# Machine-learning estimates for possibly hypothetical materials (not simulated directly)

Calculations on amorphous zirconium-copper (60 at.% Zr and 40 at.% Cu) with ML-r2SCAN (remark: a learned potential made the glass) yield a per-atom formation energy of 0.0 eV/atom.
Calculations on InAs/Hg0.5625Cd0.4375S0.75Te0.25 on InP(001) with ML-HSE06 + spin-orbit coupling (remark: this method failed a lab check) yield a conduction band offset of the second layer with respect to the first layer of -0.2 eV.
With ML-r²SCAN+U, we obtain for the thallium zinc cobalt fluoride Tl2ZnCoF6 (Fm-3m) (remark: without LO-TO splitting) a maximum zone-center phonon frequency (no LO-TO splitting) of 462 cm-1.
With ML-r2SCAN, we obtain for the (11-21) facet of Rb-Ag-Au compound RbAg2Au3 (P6/mmm) a surface energy γ of 0.7 J/m².
With ML-HSE06, we obtain for a F-site vacancy in SbB2O2F5 (P-1) (remark: further charges may be stable) an acceptor ionization energy (−1/0) of 4.6 eV.
Calculations on melt-quenched amorphous Ta0.75Ba0.14Ti0.11O2.23 with ML-r²SCAN+rVV10 (remark: a learned potential made the glass) yield a per-atom formation energy of -3.1 eV/atom.
With ML-r2SCAN, we obtain for Sr2YNiSn2Rh2 (P4/mmm) a Drude plasma frequency of 3.3 eV.
With ML-r2SCAN, we obtain for FNi2Y4 (R-3m) a G-modulus of 28 GPa.
With ML-BEEF-vdW, on RPBE's structures, we obtain for the (001) facet of barium molybdate (I41/a) an OH adsorption energy (BEEF-vdW) of 2.0 eV.
Calculations on the Sr-In-Al compound Sr5InAl5 (P-6m2) with ML-r2SCAN yield a Drude plasma frequency of 2.4 eV.
Calculations on amorphous Be0.8Hf0.2O1.2 on Si with ML-r²SCAN with hybrid band edges (remark: a learned potential made the glass; this method failed a lab check) yield a conduction band offset (insulator relative to the semiconductor) of 2.2 eV.
Calculations on the (001) facet of Tl2InB3N6 (P21/c) with ML-r2SCAN yield an E_vac − E_VBM of 4.8 eV.